These calculated values have been blurred a little, so none is exact.

At the approximate r2SCAN+rVV10 with HSE06 band edges level, the band offset VBM(SbI3) − VBM(ZrNCl) for a vertical ZrNCl/SbI3 heterostructure of monolayers (remark: this method failed a lab check: barrier for holes) is about 0.71 eV.
For a system consisting of P in place of As at the interface of Al0.5Ga0.5As on GaAs(001) (1.56×10¹⁴ per cm²), the approximate r²SCAN shift of the VBO and CBO (Al0.5Ga0.5As − GaAs) is about 0.00 eV.
For the charge-state transition level (-/2-) referenced to the VBM for a Si vacancy defect adjacent to H in an interstitial position in zinc blende SiGe (an ordered alloy), the approximate HSE06 value is 0.3 eV.
The predicted E_bind (energy cost of separating the pair) for neutral pair from neutral constituents for In incorporated on the Cd sublattice adjacent to In incorporated on the Cd sublattice in CdTe (cadmium telluride), using approximate HSE06, is about -0.01 eV.
With the approximate r2SCAN+rVV10 with HSE06 band edges functional, the band offset CBM(GaAs) − CBM(YScO3) for GaAs(110) on top of YScO3(001) works out to about -2.32 eV.
